Estimated by a model fitted to DFT

monoclinic ZrTe₃(001) on a fcc Pd(111) substrate by estimated r2SCAN+rVV10 → work of separation 1.8 J/m²